Task: estimate the ML-r2SCAN result for La2Pd3Ga4Ge (P-4m2, no. 115).
Answer: ρ × λ (best axis) 11.6 ×10⁻¹⁶ Ω m²